Estimated by a model fitted to DFT

crystal	symmetry	system	method	remark	result
HfO2	P21/c	migration of interstitial Cr, monoclinic, charge +2	ML-predicted r2SCAN	-	energy barrier for diffusion (excluding formation) 2.79 eV
4H-SiC	-	Co on interstitial sites in charge state 0	ML-r2SCAN	-	migration barrier 1.22 eV
ZrO2	P42/nmc	Ni migration by the interstitial mechanism, tetragonal, charge +2	ML-HSE06	-	diffusion barrier 2.3 eV
zinc-blende InP	-	As_In-Cl_i pair	surrogate HSE06	shallow levels aren't counted	transition level above valence band (+3/+1) 0.03 eV